Estimated by a model fitted to DFT

BiVO<sub>4</sub> (11-1) [C2/c] with a Ta<sub>2</sub>Si (101) [I4/mcm] overlayer by surrogate r²SCAN+rVV10 (remark: this method failed a lab check: work of separation) → work of separation 2.06 J/m²